Estimates for ideal, clean interfaces

- Si-terminated CoSi(111)–Bi(0001) interface: ML-predicted r2SCAN+rVV10 (remark: this method has passed no lab check, and failed one on pairs that react) work of separation 1.44 J/m²
- MgAu(110) [Pm-3m]/CaSb2O6(11-20) [P-31m] junction: ML-predicted r2SCAN+rVV10 (remark: this method failed a lab check: work of separation) work of separation 2.17 J/m²
- I4/mcm Ni2B(211) on R-3m RbDyO2(10-11): ML-predicted r2SCAN+rVV10 (remark: this method failed a lab check: work of separation) work of separation 0.75 J/m²
- Ta(110) on MgWO4(−111) (wolframite structure): ML-predicted r2SCAN+rVV10 (remark: this method failed a lab check: a work of adhesion's change between two substrates) work of separation 2.22 J/m²
- P21/m Nb2Se3(10-1) on F-43m ZnTe(110): ML-predicted r2SCAN+rVV10 (remark: this method failed a lab check: work of separation) work of separation 0.25 J/m²
- Pm-3m TbMg(110) on Pa-3 MgSe2(110): ML-predicted r2SCAN+rVV10 (remark: this method failed a lab check: work of separation) work of separation 2.62 J/m²
- NaH(100) [Fm-3m]/MgWO4(110) [P2/c] junction: ML-predicted r2SCAN+rVV10 work of separation 0.55 J/m²
- Ta(110) [Im-3m]/CaAg(010) [Cmcm] junction: ML-predicted r2SCAN+rVV10 work of separation 2.05 J/m²
- YPt2(110) [Fd-3m]/Yb(110) [Fm-3m] junction: ML-predicted r2SCAN+rVV10 work of separation 2.91 J/m²
- R-3 MgTiO3(0001) on Pnma BaI2(001): ML-predicted r2SCAN+rVV10 work of separation 0.71 J/m²
- MgPd(100) [Pm-3m]/FeAl3Si2(100) [Pbcn] junction: ML-predicted r2SCAN+rVV10 work of separation 3.5 J/m²
- Bi2O2Se(112) [I4/mmm]/SrMoO4(101) [I41/a] junction: ML-predicted r2SCAN+rVV10 work of separation 0.8 J/m²
- TaAs(103) [I41md]/TiC(100) [Fm-3m] junction: ML-predicted r2SCAN+rVV10 work of separation 1.28 J/m²
- LaOF(101) [P4/nmm]/Cs2Se3(110) [Cmc21] junction: ML-predicted r2SCAN+rVV10 work of separation 0.39 J/m²
- Sb2TeSe2(0001) [R3m]/CsPbF3(100) [Pm-3m] junction: ML-predicted r2SCAN+rVV10 work of separation 0.24 J/m²
- YCu5(11-21) [P6/mmm]/CuAlS2(101) [I-42d] junction: ML-predicted r2SCAN+rVV10 (remark: this method failed a lab check: work of separation) work of separation 1.64 J/m²
- Ni2Si(001) [Pnma]/Sr4As2O(001) [I4/mmm] junction: ML-predicted r2SCAN+rVV10 (remark: this method failed a lab check: work of separation) work of separation 1.83 J/m²
- Pm-3n Mo3Ge(111) on R-3m TlErS2(0001): ML-predicted r2SCAN+rVV10 (remark: this method failed a lab check: work of separation) work of separation 1.4 J/m²
- ScB12(111) [Fm-3m]/MoSi2(110) [I4/mmm] junction: ML-predicted r2SCAN+rVV10 work of separation 4.23 J/m²
- Ru(10-11) [P63/mmc]/MgCu2(111) [Fd-3m] junction: ML-predicted r2SCAN+rVV10 work of separation 4.11 J/m²
- Sr(111) on YPO4(100) (zircon structure): ML-predicted r2SCAN+rVV10 (remark: this method failed a lab check: a work of adhesion's change between two substrates) work of separation 0.98 J/m²
- Fd-3m SrPd2(100) on P4/mmm TaRu(101): ML-predicted r2SCAN+rVV10 work of separation 2.97 J/m²
- P6/mmm YCu5(0001) on R-3 ZnTiO3(0001): ML-predicted r2SCAN+rVV10 (remark: this method failed a lab check: work of separation) work of separation 2.46 J/m²
- Sr(111) on TaN(10−11) (ε-TaN structure): ML-predicted r2SCAN+rVV10 (remark: this method has passed no lab check, and failed one on pairs that react) work of separation 1.98 J/m²